Estimated by a model fitted to DFT

When tetragonal NbP (001) on top of hexagonal Mo$_2$GaC (10-12) is calculated with surrogate r2SCAN+rVV10, the ideal work of separation is 4.2 J/m^2.
We ran surrogate r2SCAN+rVV10 on F-43m NiMnSb(100) on Fm-3m TaN(100) and found that its ideal work of separation is 2.3 J/m^2.
We ran surrogate r2SCAN+rVV10 on the Zr (0001)/GaPO$_4$ (01−12) interface (remark: this method failed a lab check: a work of adhesion's change between two substrates) and found that its ideal work of separation is 2.5 J/m^2.
We ran surrogate r2SCAN+rVV10 on Pm-3m FeCo(110) on I4/mmm Y2BiO2(001) and found that its ideal work of separation is 2.8 J/m^2.